Crystal, Symmetry, Theory, Result
YAg2InS4, P1, ML-r2SCAN meta-GGA, r²SCAN energy gap without spin-orbit interaction 1.12 eV
Ho1 Li1 Te2, #227, ML-r²SCAN+rVV10, valence-band separation Ev1 − Ev2 0.000 eV
C22H34N2Fe2O20, P-1, ML-r²SCAN+rVV10 shifted to the HSE06 gap, Δn at 589 nm 0.52
Cu3 Fe3 Nb1 Zn7, #2, ML-r2SCAN meta-GGA, Re(ε) at 633 nm -4.2
Al6 Au2 Pd1 Ru3, #44, ML-r2SCAN meta-GGA, Im ε_inter at ħω = 5 eV 7.82
Al1 Cu2 Mg1 O10 Se2, #1, ML-r2SCAN meta-GGA, "volume dependence of the magnetic moment, ∂ln m/∂ln V 0.04"
Al3 Cu1 O5, #14, ML-r2SCAN meta-GGA, density-of-states mass md* for holes 10.9 mₑ
copper molybdate, #109, ML-r²SCAN+U and HSE06, largest effective e31 of a substrate-clamped film 1.22 C/m2
Au1 Ca2 Ir1 N1, #123, ML-r2SCAN meta-GGA, net magnetization 0.000 μB/atom
Ag2 Ge1 S6 Sc2, #12, ML-r2SCAN meta-GGA, elastic constant C12 30 GPa
AgCr6Te8, R-3, ML-r²SCAN+rVV10, volume-normalised absorption cross-section of a small spherical particle in water over 700–1350 nm 5.54 μm²/μm³
Co5 Ni3, #229, ML-r2SCAN meta-GGA, imaginary permittivity ε″ at 633 nm 20.4